{"formula": "tetragonal ordered In3Sb0.75As0.25", "sg": "P4/mmm", "xc": "ML-r²SCAN", "states at Fermi level [per eV per atom]": 0.447}
{"formula": "monoclinic Sc6PtGe2Se3", "sg": "C2/m", "xc": "ML-r²SCAN", "states at Fermi level [per eV per atom]": 0.404}
{"formula": "LaRhAl2", "sg": "Cmcm", "xc": "ML-r²SCAN", "states at Fermi level [per eV per atom]": 0.521}
{"formula": "tetragonal ZrInBi2", "sg": "P4/mmm", "xc": "ML-r2SCAN+rVV10", "states at Fermi level [per eV per atom]": 0.514}